a Zn(101̄0) contact to 1L-MoSi₂N₄ was studied in ML-r2SCAN+rVV10 with HSE06 band edges (remark: this method failed a lab check), where its Schottky barrier height for electrons equals 0.55 eV. a Cu(110) contact to 1L-MoSi₂N₄ was studied in ML-r2SCAN+rVV10 with HSE06 band edges (remark: this method failed a lab check), where its Schottky barrier height for electrons equals 0.00 eV. monolayer GeS on graphite was studied in ML-r2SCAN+rVV10 with HSE06 band edges (remark: this method failed a lab check), where its Schottky barrier height for electrons equals 1.55 eV. a Ti(0001) contact to 1L-phosphorene was studied in ML-r2SCAN+rVV10 with HSE06 band edges (remark: this method failed a lab check), where its Schottky barrier height for electrons equals 0.84 eV. a MoSi₂(110) contact to 1L-InSe was studied in ML-r2SCAN+rVV10 with HSE06 band edges (remark: this method failed a lab check), where its Schottky barrier height for electrons equals 0.24 eV. monolayer MoSSe (S side down) on Cd(0001) was studied in ML-r2SCAN+rVV10 with HSE06 band edges (remark: this method failed a lab check), where its Schottky barrier height for electrons equals 0.17 eV. Within ML-r2SCAN+rVV10 with HSE06 band edges, monolayer phosphorene on Ru(10-11) (remark: this method failed a lab check) is found to have a Schottky barrier height for electrons of 0.55 eV. a Ni(111) contact to 1L-MoSi₂N₄ was studied in ML-r2SCAN+rVV10 with HSE06 band edges (remark: this method failed a lab check), where its Schottky barrier height for electrons equals 0.23 eV. an Ir(110) contact to 1L-ZrS₂ was studied in ML-r2SCAN+rVV10 with HSE06 band edges (remark: this method failed a lab check), where its Schottky barrier height for electrons equals 0.69 eV. Within ML-r2SCAN+rVV10 with HSE06 band edges, a Sn(101) contact to 1L-phosphorene (remark: this method failed a lab check) is found to have a Schottky barrier height for electrons of 0.46 eV. Within ML-r2SCAN+rVV10 with HSE06 band edges, a TaS₂ contact to 1L-phosphorene (remark: this method failed a lab check) is found to have a Schottky barrier height for electrons of 1.36 eV. a Cr(110) contact to 1L-MoSe₂ was studied in ML-r2SCAN+rVV10 with HSE06 band edges (remark: this method failed a lab check), where its Schottky barrier height for electrons equals 0.81 eV. a HfN(100) contact to 1L-GeSe was studied in ML-r2SCAN+rVV10 with HSE06 band edges (remark: this method failed a lab check), where its Schottky barrier height for electrons equals 0.42 eV. Within ML-r2SCAN+rVV10 with HSE06 band edges, a RuO₂(110) contact to 1L-MoS₂ (remark: this method failed a lab check) is found to have a Schottky barrier height for electrons of 1.17 eV. Within ML-r2SCAN+rVV10 with HSE06 band edges, a Sn(100) contact to 1L-PdS₂ (remark: this method failed a lab check) is found to have a Schottky barrier height for electrons of 0.48 eV. Within ML-r2SCAN+rVV10 with HSE06 band edges, an Al(110) contact to 1L-α-In₂Se₃ (octahedral In down) (remark: this method failed a lab check) is found to have a Schottky barrier height for electrons of -0.34 eV. Within ML-r2SCAN+rVV10 with HSE06 band edges, an Ir(110) contact to 1L-HfSe₂ (remark: this method failed a lab check) is found to have a Schottky barrier height for electrons of 0.42 eV. an Au(110) contact to 1L-antimonene was studied in ML-r2SCAN+rVV10 with HSE06 band edges (remark: this method failed a lab check), where its Schottky barrier height for electrons equals 0.73 eV. Within ML-r2SCAN+rVV10 with HSE06 band edges, an IrO₂(110) contact to 1L-α-In₂Se₃ (tetrahedral In down) (remark: this method failed a lab check) is found to have a Schottky barrier height for electrons of 0.74 eV. Within ML-r2SCAN+rVV10 with HSE06 band edges, a WSi₂(110) contact to 1L-α-In₂Se₃ (octahedral In down) (remark: this method failed a lab check) is found to have a Schottky barrier height for electrons of -0.48 eV. Within ML-r2SCAN+rVV10 with HSE06 band edges, a PtTe contact to 1L-TiS₃ (remark: this method failed a lab check) is found to have a Schottky barrier height for electrons of 0.36 eV. Within ML-r2SCAN+rVV10 with HSE06 band edges, a PtTe contact to 1L-ZrSe₂ (remark: this method failed a lab check) is found to have a Schottky barrier height for electrons of 0.24 eV. Within ML-r2SCAN+rVV10 with HSE06 band edges, a Pd(100) contact to 1L-PbI₂ (remark: this method failed a lab check) is found to have a Schottky barrier height for electrons of 1.00 eV. a MoSi₂(110) contact to 1L-SnS₂ was studied in ML-r2SCAN+rVV10 with HSE06 band edges (remark: this method failed a lab check), where its Schottky barrier height for electrons equals 0.32 eV. Within ML-r2SCAN+rVV10 with HSE06 band edges, a Ni(111) contact to 1L-α-In₂Se₃ (octahedral In down) (remark: this method failed a lab check) is found to have a Schottky barrier height for electrons of -0.32 eV. a Bi(0001) contact to 1L-MoS₂ was studied in ML-r2SCAN+rVV10 with HSE06 band edges (remark: this method failed a lab check), where its Schottky barrier height for electrons equals 0.18 eV. a Td-WTe₂ contact to 1L-BiOI was studied in ML-r2SCAN+rVV10 with HSE06 band edges (remark: this method failed a lab check), where its Schottky barrier height for electrons equals -0.10 eV. a TiN(110) contact to 1L-SnS was studied in ML-r2SCAN+rVV10 with HSE06 band edges (remark: this method failed a lab check), where its Schottky barrier height for electrons equals 1.05 eV. Within ML-r2SCAN+rVV10 with HSE06 band edges, a NiSi₂(110) contact to 1L-WSSe (S side down) (remark: this method failed a lab check) is found to have a Schottky barrier height for electrons of 0.87 eV. a W(110) contact to 1L-InSe was studied in ML-r2SCAN+rVV10 with HSE06 band edges (remark: this method failed a lab check), where its Schottky barrier height for electrons equals 1.05 eV. Within ML-r2SCAN+rVV10 with HSE06 band edges, monolayer PtTe2 on PdBi2 (remark: this method failed a lab check) is found to have a Schottky barrier height for electrons of 0.54 eV. a Ni(110) contact to 1L-HfSe₂ was studied in ML-r2SCAN+rVV10 with HSE06 band edges (remark: this method failed a lab check), where its Schottky barrier height for electrons equals 0.27 eV.